Please note that all values here are machine-learned estimates of the indicated method's results, not actual calculations or measurements. Some random noise has been added.

Estimated binding energy of the complex for neutral defects (positive = bound) for Be replacing Si paired with a Mn interstitial in zinc-blende SiGe (chemically ordered alloy) (surrogate HSE06): about 2.2 eV.
According to surrogate r2SCAN, the interfacial segregation energy (energy at the preferred interface site, taking the semiconductor interior as zero) for substitutional Ga where tin meets silicon(110) (remark: an idealized interface) equals -0.7 eV.
With exchange and correlation described by surrogate r2SCAN, the work of separation (relaxed, with the impurity staying on whichever surface gives the lower energy) for copper(111) on Hf-terminated hafnium diboride (0001) with N at 1/2 monolayer coverage trapped beneath the film (remark: not checked against measurements) is 2.1 J/m2.
We report the surrogate r2SCAN segregation energy (best interface site versus semiconductor bulk, negative values favour pile-up) for interstitial W at the plane of contact between RhIn and silicon(100) (remark: an idealized interface) as -2.06 eV.
Evaluating the interfacial segregation energy for Yb3Ge5 on germanium(100) with one Au atom in an interstitial position at the interface (remark: an idealized interface) with surrogate r2SCAN gives about -3.1 eV.
Density functional theory with surrogate r2SCAN puts the segregation energy (minimum dopant energy over interface sites minus its energy within the semiconductor) for Te substituting for Si at an interface site in the HfGe/silicon(110) stack (remark: an idealized interface) at about -2.6 eV.
For reference, the surrogate HSE06 attachment energy (one extra neutral interstitial joining a neutral cluster, positive if bound) for an extra Au atom between lattice sites held at the Be4V cluster in diamond cubic silicon is 4.2 eV.
